Surrogate-model predictions for real and hypothetical materials:

At the ML-r2SCAN+rVV10 with HSE06 band edges level, Cu (111) deposited on HfSiO4 (101) (zircon structure) shows an n-type Schottky barrier of 3.84 eV.

According to ML-r²SCAN, amorphous Fe66Si25Al9 (remark: a learned potential made the glass) has a formation energy of -0.11 eV atom⁻¹.

At the ML-r²SCAN level, V2LuIrO6 (#14) shows a predicted VBM–CBM gap of 0.35 eV.

According to ML-r2SCAN with HSE06's shift, amorphous As49Se39Ge12 (remark: a learned potential made the glass; this method failed a lab check) has a predicted optical band gap E_g from the Tauc plot of 1.26 eV.

According to ML-HSE, Ag2PtBr6 (#148) has a predicted VBM–CBM gap of 2.16 eV.

At the ML-r²SCAN level, amorphous Si0.74Mg0.26O1.59N0.1 (remark: a learned potential made the glass) shows a formation energy of -2.77 eV atom⁻¹.

At the ML-r2SCAN+rVV10 level, At3ClF4 (#8) shows an effective hole mass of 1.45 m₀.

According to ML-r²SCAN, the PtAl2/diamond (110) metal-semiconductor junction has a specific interface energy γ_i of 4.11 J/m^2.

At the ML-HSE level, Ba3W2O9 (#15) shows a high-frequency dielectric constant ε_∞ of 4.05.

At the ML-HSE level, C14H17NO3 (#9) shows a predicted VBM–CBM gap of 4.29 eV.

According to ML-r2SCAN+U, GaNb3O9 (C2/m) has a high-frequency dielectric constant ε_∞ of 4.57.

According to ML-r²SCAN, ordered Cs2MgSiTeSe2.5S3.5 (#8) has a r2SCAN-BTE orientationally averaged lattice thermal conductivity at room temperature in the isotopically pure limit of 0.36 W m-1 K-1.

At the ML-r²SCAN level, K2LaIO6 (111) (#225) (from the bulk band edges) shows an E_vac − E_VBM of 3.98 eV.

According to ML-r2SCAN+rVV10, BL Ta2Te3 (remark: this method failed a lab check) has a work of separation of 0.352 J/m^2.

At the ML-r2SCAN+rVV10 with HSE06 band edges level, trigonal MgBr2 (0001)/cubic InP (111)B, fit 2 shows a valence band step from the substrate to the film of -3.36 eV.

According to ML-r²SCAN, Al8Ga4Si3Sb6Te3 (#1) has a G of 33.2 GPa.